Rough figures, taken from calculations and perturbed at random.

Going by approximate r²SCAN+rVV10, the Wad (unrelaxed) for Pt (110)/ML MoSi₂N₄ should be about 1.1 J m-2.
Applied to the HfSiO₄–crystalline MoTiC₂ interface, with 2 O/nm² at the interface (remark: a learned potential made the glass), approximate r²SCAN gives the W_sep (unrelaxed) as 1.1 J m-2.
For Cd (0001)/ML Bi₂Se₃, the Wad (unrelaxed) at the approximate r²SCAN+rVV10 level of theory is about 0.34 J m-2.
Property: W_sep (unrelaxed); system: the SiO₂–Fe₃Os interface (remark: a learned potential made the glass); approximate r²SCAN value: 0.91 J m-2.
For NbN (100)/ML PtSe₂, the Wad (unrelaxed) expected from approximate r²SCAN+rVV10 is about 1.1 J m-2.
According to approximate r²SCAN, the W_sep (unrelaxed) for crystalline Ir3Hf on amorphous ZrO2 with 2 O/nm² between them (remark: a learned potential made the glass) equals about 3.67 J m-2.
The W_sep (unrelaxed) obtained with approximate r²SCAN for largely disordered RhTi on amorphous HfO2 (remark: a learned potential made the glass) is 3.85 J m-2.
If you need the W_sep (unrelaxed) for the HfSiO₄–crystalline HfTaC₂ interface (remark: a learned potential made the glass), approximate r²SCAN gives 1.58 J m-2.
The approximate r²SCAN number for the W_sep (unrelaxed) of the Al₂O₃–Re₃La interface (remark: a learned potential made the glass) is about 2.7 J m-2.
For crystalline WYC2 on amorphous ZrO2 (remark: a learned potential made the glass), the W_sep (unrelaxed) expected from approximate r²SCAN is 3.22 J m-2.
According to approximate r²SCAN, the W_sep (unrelaxed) for the ZrO₂–MoSr interface (remark: a learned potential made the glass) equals about 2.79 J m-2.
As for the Al₂O₃–crystalline NbZr interface, with 7 O/nm² at the interface (remark: a learned potential made the glass), the W_sep (unrelaxed) with approximate r²SCAN comes out at 2.2 J m-2.
We consider monolayer BiOI on AuIn2(111), for which the approximate r²SCAN+rVV10 Wad (unrelaxed) is 0.41 J m-2.
The Wad (unrelaxed) that approximate r²SCAN+rVV10 assigns to Tl (10-10)/ML phosphorene is 0.02 J m-2.
Checked the approximate r²SCAN+rVV10 Wad (unrelaxed) for Zr (0001)/ML GaS (remark: the sheet didn't stay whole) and got 5.55 J m-2.
The approximate r²SCAN+rVV10 value of the Wad (unrelaxed) for monolayer MoTe2 on Al(111) is 0.4 J m-2.
